Machine-learning estimates, not calculations

wurtzite aluminum nitride, arsenic-on-aluminum substitution adjacent to interstitial aluminum by surrogate HSE06 -> binding energy (positive if they attract) (As_Al(-2) + Al_i(+1) → As_Al–Al_i(-1)) 3.9 eV
4H-SiC (P63mc), Au on Si's site next to Pt on C's site by ML-predicted HSE06 -> binding energy (positive if they attract) (Au_Si(-2) + Pt_C(-1) → Au_Si–Pt_C(-3)) 1.52 eV
β-gallium oxide, vacancy-mediated arsenic diffusion on the gallium sublattice, q=-3 by ML-predicted r²SCAN -> migration barrier 2.77 eV
α-quartz SiO2 (P3221), Fe on Si's site next to P on Si's site by ML-HSE06 (remark: shallow levels aren't counted) -> transition level above valence band (0/-2) 6.72 eV
monoclinic HfO2 (P21/c), F on O's site next to Na on Hf's site by ML-predicted HSE06 -> binding energy (positive if they attract) (F_O(+1) + Na_Hf(+1) → F_O–Na_Hf(+2)) 0.27 eV
wurtzite gallium nitride (P63mc), silver-on-gallium substitution adjacent to a lithium interstitial by ML-estimated HSE06 -> binding energy (positive if they attract) (Ag_Ga(0) + Li_i(+1) → Ag_Ga–Li_i(+1)) 0.38 eV
2H-MoS2 (P63/mmc), Ga on Mo's site next to Re on Mo's site by surrogate HSE06 -> binding energy (positive if they attract) (between neutral defects) 1.3 eV
corundum alumina, vacancy-mediated lithium diffusion on the aluminum sublattice, q=-5 by estimated r²SCAN -> migration barrier 2.2 eV
tetragonal zirconia, C_i migration, q=+4 by ML-estimated HSE06 -> migration barrier 1.58 eV
diamond-cubic germanium, silver substitutional adjacent to a boron substitutional by surrogate HSE06 (remark: shallow levels aren't counted) -> transition level above valence band (0/-1) 0.11 eV
anatase titanium dioxide, chlorine interstitial adjacent to a nitrogen interstitial by estimated HSE06 (remark: shallow levels aren't counted) -> transition level above valence band (+5/+4) 0.96 eV
bixbyite indium oxide (Ia-3), calcium-on-indium substitution adjacent to a hafnium-on-indium substitution by ML-HSE06 (remark: shallow levels aren't counted) -> transition level above valence band (+1/0) 0.32 eV